{"compound": "LiAg2Zn", "space_group": "Fm-3m", "method": "ML-r2SCAN meta-GGA", "bulk modulus K [GPa]": 78}
{"compound": "orthorhombic TiK₁₀Ge₂Se₁₁", "space_group": "Pnma", "method": "ML-r2SCAN+rVV10", "bulk modulus K [GPa]": 19.7}
{"compound": "cubic strontium zirconium niobium nitride SrZr₂₀Nb₆N₂₇", "space_group": "Fm3̄m", "method": "ML-r2SCAN meta-GGA", "bulk modulus K [GPa]": 265}
{"compound": "triclinic NdPu₆Co₂B₄Os₄", "space_group": "P1", "method": "ML-r2SCAN meta-GGA", "bulk modulus K [GPa]": 122}
{"compound": "monoclinic strontium magnesium vanadium oxide Sr₇MgV₁₆O₄₈", "space_group": "C2/m", "method": "ML-r2SCAN+U", "bulk modulus K [GPa]": 57}
{"compound": "rhombohedral intermetallic RuPd₄", "space_group": "R3̄m", "method": "ML-r2SCAN meta-GGA", "bulk modulus K [GPa]": 202}
{"compound": "orthorhombic ordered HfGe₁.₅Si₀.₅", "space_group": "Amm2", "method": "ML-r2SCAN meta-GGA", "bulk modulus K [GPa]": 124}
{"compound": "orthorhombic lanthanum iridium silicide LaIr₅Si₂", "space_group": "Immm", "method": "ML-r2SCAN meta-GGA", "bulk modulus K [GPa]": 225}
{"compound": "orthorhombic intermetallic CaNi₂Ag", "space_group": "Pnma", "method": "ML-r2SCAN meta-GGA", "bulk modulus K [GPa]": 88}
{"compound": "La2AgAlB9", "space_group": "I4/mmm", "method": "ML-DFT (PBEsol)", "bulk modulus K [GPa]": 149}
{"compound": "orthorhombic calcium zinc tin oxide CaZn₇Sn₁₆O₄₀", "space_group": "Fmm2", "method": "ML-r2SCAN meta-GGA", "bulk modulus K [GPa]": 170}
{"compound": "trigonal yttrium nickel arsenide YNi₃As₂", "space_group": "P3̄m1", "method": "ML-r2SCAN+rVV10", "bulk modulus K [GPa]": 142}
{"compound": "monoclinic V₈TlSe₁₄S₂", "space_group": "P2/m", "method": "ML-r2SCAN meta-GGA", "bulk modulus K [GPa]": 25.6}
{"compound": "cubic SiSe₂O₈", "space_group": "Fm3̄m", "method": "ML-r2SCAN+rVV10", "bulk modulus K [GPa]": 137}
{"compound": "monoclinic barium tin niobium nitride BaSnNbN₃", "space_group": "P2₁/c", "method": "ML-r2SCAN meta-GGA", "bulk modulus K [GPa]": 52}
{"compound": "La2FeTe4", "space_group": "P21", "method": "ML-r2SCAN+rVV10", "bulk modulus K [GPa]": 45.3}